1. FrCsP4H6O12 in P-1: ML-r2SCAN electronic part of the relative permittivity (ε$_{el}$) 2.3
2. Ca5Zn8P2Pt3 in P21: ML-r2SCAN+rVV10 incompressibility 75 GPa
3. BiY<sub>0.25</sub>Al<sub>0.75</sub>O<sub>3</sub>/Sr<sub>0.5</sub>Pb<sub>0.5</sub>Sn<sub>0.75</sub>Ti<sub>0.25</sub>O<sub>3</sub> heterojunction, coherently strained to (001)-oriented K<sub>0.5</sub>Na<sub>0.5</sub>Ta<sub>0.25</sub>Nb<sub>0.75</sub>O<sub>3</sub>: an ML model of a dielectric-dependent hybrid with spin–orbit coupling (remark: this method failed a lab check) CBM of Sr$_{0.5}$Pb$_{0.5}$Sn$_{0.75}$Ti$_{0.25}$O$_3$ relative to BiAl$_{0.75}$Y$_{0.25}$O$_3$ 0.9 eV
4. TiSn$_2$O$_6$ in P-31m: ML-r2SCAN low-frequency dielectric constant 30